Estimated by a model fitted to DFT

| Compound | Symmetry | System | Functional | Remark | (-6/-8) level measured from the valence band maximum [eV] |
|---|---|---|---|---|---|
| monoclinic ZrO2 | P21/c | vacancy of Zr next to a vacancy of Zr | ML-predicted HSE06 | shallow levels aren't counted | 2.73 |